# Learned estimates of DFT results for known or invented materials (not first-principles results)

CsIn3Te4 (112) [#124], from the bulk band edges | ML-HSE06 | ionization energy 5.02 eV
Mg3FeNb2O9 (0001) [#164], from the bulk band edges | ML-r2SCAN+U | ionization energy 4.04 eV
ZnCr5S8 (001) [#119], from the bulk band edges | ML-HSE06 | ionization energy 6.09 eV
HfTaO3N (001) [#38], from the bulk band edges | ML-HSE06 | ionization energy 7.79 eV
IrFe2(AsO4)2(OH)2 [C2/m], (201) surface, from the bulk band edges | ML-r2SCAN+U | ionization energy 6.57 eV
AgScPu2O8·2H2O (112) [#2], from the bulk band edges | ML-HSE06 | ionization energy 7.13 eV
La2NI3 (1-21) [#2], from the bulk band edges | ML-HSE06 | ionization energy 6.27 eV
magnesium metaborate (MgB2O4) [#15], (100) facet, from the bulk band edges | ML-HSE06 | ionization energy 7.98 eV